Estimated by a model fitted to DFT

formula	case	method	remark	transition level above valence band (0/-1) [eV]
2H-MoS2	zinc-scandium pair (Zn_Mo–Sc_Mo)	ML-estimated HSE06 hybrid DFT	shallow levels aren't counted	0.04